Bi(OH)2F [#59], neutral vacancy on the oxygen sublattice, μ_O at the O-rich limit / ML-r2SCAN meta-GGA / defect formation enthalpy ΔH$_f$ 3.32 eV
Fe$_2$Ga$_3$ [Cmcm], V$_\text{Fe}^{×}$ center, Fe-rich regime / ML-r2SCAN meta-GGA / defect formation enthalpy ΔH$_f$ 0.66 eV
STGS [Imma], V$_\text{O}^{×}$ center, O-rich regime / ML-HSE06 hybrid DFT / defect formation enthalpy ΔH$_f$ 4.73 eV
Ba$_2$RhGa$_3$Al$_4$ [P$\bar{6}$], V$_\text{Al}^{×}$ center, Al-rich regime / ML-r2SCAN meta-GGA / defect formation enthalpy ΔH$_f$ 1.22 eV
Y$_{27}$AsN$_{26}$ [Fm$\bar{3}$m], V$_\text{N}^{×}$ center, N-rich regime / ML-r2SCAN meta-GGA / defect formation enthalpy ΔH$_f$ 2.58 eV
Ra2ZrTiO6 [Fm-3m], neutral O vacancy, O-rich / ML-r2SCAN meta-GGA / defect formation enthalpy ΔH$_f$ 6.03 eV
Sc$_6$Ru$_5$Ir [Immm], V$_\text{Ir}^{×}$ center, Ir-rich regime / ML-r2SCAN meta-GGA / defect formation enthalpy ΔH$_f$ 2.50 eV
AgFeTi$_2$O$_6$ [I$\bar{4}$], V$_\text{O}^{×}$ center, O-rich regime / ML-r2SCAN meta-GGA / defect formation enthalpy ΔH$_f$ 3.81 eV
lutetium pyrosilicate [P2$_1$/m], V$_\text{O}^{×}$ center, O-rich regime / ML-r2SCAN meta-GGA / defect formation enthalpy ΔH$_f$ 5.97 eV
Fe$_3$Ni$_2$Sb$_4$ [P6$_3$/mmc], V$_\text{Fe}^{×}$ center, Fe-rich regime / ML-r2SCAN meta-GGA / defect formation enthalpy ΔH$_f$ 0.03 eV
CuAuSc2S4 [Pmc21], neutral S vacancy, S-rich / ML-r2SCAN+rVV10 / defect formation enthalpy ΔH$_f$ 2.59 eV
Mg3RhO6 [R-3], neutral Mg vacancy, Mg-rich / ML-r2SCAN meta-GGA / defect formation enthalpy ΔH$_f$ 7.86 eV
MgRh2Ge [Fm-3m], neutral Ge vacancy, Ge-rich / ML-r2SCAN meta-GGA / defect formation enthalpy ΔH$_f$ 1.70 eV
CaPO$_3$ [Pnma], V$_\text{Ca}^{×}$ center, Ca-rich regime / ML-r2SCAN+U / defect formation enthalpy ΔH$_f$ 7.34 eV
Sr$_3$CuVN$_3$ [P6$_3$/m], v$_\text{Cu}^{×}$ center, Cu-rich regime / ML-r2SCAN meta-GGA / defect formation enthalpy ΔH$_f$ 0.58 eV
BeCN$_2$ [R$\bar{3}$m], V$_\text{C}^{×}$ center, C-rich regime / ML-r2SCAN meta-GGA / defect formation enthalpy ΔH$_f$ 2.61 eV
Co$_8$Cu$_3$TeC$_3$N [P$\bar{3}$m1], V$_\text{Co}^{×}$ center, Co-rich regime / ML-r2SCAN meta-GGA / defect formation enthalpy ΔH$_f$ 0.46 eV
K$_3$La$_3$Te$_2$Se$_4$ [C2/m], V$_\text{Se}^{×}$ center, Se-rich regime / ML-r2SCAN meta-GGA / defect formation enthalpy ΔH$_f$ 4.88 eV
ScMg2In [Fm-3m], neutral Mg vacancy, Mg-rich / ML-r2SCAN meta-GGA / defect formation enthalpy ΔH$_f$ 0.16 eV
Tl$_2$(SeO$_3$)$_3$ [P2$_1$/c], V$_\text{Tl}^{×}$ center, Tl-rich regime / ML-r2SCAN meta-GGA / defect formation enthalpy ΔH$_f$ 5.48 eV
BaAl$_4$O$_7$ [C2/c], V$_\text{O}^{×}$ center, O-rich regime / ML-HSE06 hybrid DFT / defect formation enthalpy ΔH$_f$ 6.26 eV
Cu2CoS3 [R-3], neutral S vacancy, S-rich / ML-r2SCAN meta-GGA / defect formation enthalpy ΔH$_f$ 1.86 eV
Hf$_3$Al$_3$B$_5$ [P6$_3$/mmc], V$_\text{Hf}^{×}$ center, Hf-rich regime / ML-r2SCAN meta-GGA / defect formation enthalpy ΔH$_f$ 4.23 eV
ordered K$_{1.5}$Li$_{0.5}$GeTe$_3$ [C2/m], V$_\text{Te}^{×}$ center, Te-rich regime / ML-r2SCAN meta-GGA / defect formation enthalpy ΔH$_f$ 0.71 eV
ZrTlAl [P$\bar{6}$2c], V$_\text{Tl}^{×}$ center, Tl-rich regime / ML-r2SCAN meta-GGA / defect formation enthalpy ΔH$_f$ 0.78 eV
dichromium carbide [Fd$\bar{3}$m], V$_\text{Cr}^{×}$ center, Cr-rich regime / ML-r2SCAN meta-GGA / defect formation enthalpy ΔH$_f$ 1.84 eV
CrGeS3 [R-3], neutral S vacancy, S-rich / ML-r2SCAN+D4 / defect formation enthalpy ΔH$_f$ 2.25 eV
LaPdSi [P2$_1$3], V$_\text{Pd}^{×}$ center, Pd-rich regime / ML-r2SCAN meta-GGA / defect formation enthalpy ΔH$_f$ 2.40 eV
KPtNpS$_3$ [Cmcm], V$_\text{K}^{×}$ center, K-rich regime / ML-r2SCAN+rVV10 / defect formation enthalpy ΔH$_f$ 3.56 eV
SmNiN$_3$ [R$\bar{3}$c], V$_\text{N}^{×}$ center, N-rich regime / ML-r2SCAN meta-GGA / defect formation enthalpy ΔH$_f$ 0.17 eV
Zn4OSe3 [R3m], neutral Zn vacancy, Zn-rich / ML-r2SCAN+rVV10 / defect formation enthalpy ΔH$_f$ 2.82 eV
In$_3$AsSe$_2$S [Cm], V$_\text{S}^{×}$ center, S-rich regime / ML-r2SCAN+rVV10 / defect formation enthalpy ΔH$_f$ 1.88 eV